Estimates only: a machine-learned model predicted what each named method would give, and no value below is a calculation or measurement. Some random noise has been added.

For Sr(001) on ZrC(001) with 4.9 atoms/nm² of F between them (remark: not checked against measurements), the relaxed separation energy per unit area at the estimated DFT (r2SCAN) level of theory is 1.1 J m⁻².
Modelling an arsenic–nitrogen defect pair (As_Be–N_O) in bromellite (beryllia) with estimated hybrid DFT (HSE06), one finds that the binding energy (positive if they attract) (between neutral defects) is 8.7 eV.
Estimated hybrid DFT (HSE06) | the Fe_Si–Mo_i center in Si | binding energy (positive if they attract) (between neutral defects) | 2.30 eV
Evaluating the binding energy of the added interstitial for α-germanium containing the S_i defect attached to the Be2V complex (remark: all defects neutral) with estimated hybrid DFT (HSE06) gives about 4.9 eV.
Note on a chromium–molybdenum defect pair (Cr(i)–Mo(i)) in 2H-MoS2: pairing energy for neutral defects (isolated defects minus complex) with estimated hybrid DFT (HSE06) is 1.6 eV.
